These calculated values have been blurred a little, so none is exact

Crystal, Space group, System, Theory, Remark, Result
"Hf0.5Zr0.5O2 in hafnia's polar orthorhombic form, with Hf and Zr in alternate (001) planes", -, Ga_Hf-H_i complex, approximate HSE06, -, neutral complex dissociation energy 4.65 eV
4H-SiC, -, Be on the Si sublattice adjacent to the Ga-on-Si substitution, approximate HSE06, -, binding energy (attraction positive) for Be_Si(0) + Ga_Si(0) → Be_Si–Ga_Si(0) 0.09 eV
alpha-quartz SiO2, -, nearest-neighbor pair of F in place of one O atom and As replacing a Si atom, approximate HSE06, -, ε(0/-2) referenced to the valence band edge 7.37 eV
monoclinic ZrO2, -, complex of substitutional N on the O site and F at a site normally held by O at nearest-neighbour separation, approximate HSE06, F_O–N_O(+6) may not be converged, association energy for F_O(+1) + N_O(+5) → F_O–N_O(+6) -0.5 eV
litharge-type SnO, -, +3 state of Ta in interstitial configuration, approximate r2SCAN, "r2SCAN's barrier changed by +0.70 eV from the smaller supercell to the larger, so it may not be converged in the cell's size", migration enthalpy (within the (0 0 1) plane) 1.63 eV
α-Al2O3, -, Hf on Al's site next to interstitial O, approximate HSE06, -, transition level above valence band (+2/+1) 0.62 eV
wurtzite AlN, P63mc, Li on the Al sublattice with a single Ga atom replacing Al as its nearest neighbour, approximate HSE06, -, association energy for Ga_Al(0) + Li_Al(+1) → Ga_Al–Li_Al(+1) 0 eV
Ir, -, "H in interstitial configuration, fcc", approximate r2SCAN, -, migration barrier (in all three dimensions) 0.41 eV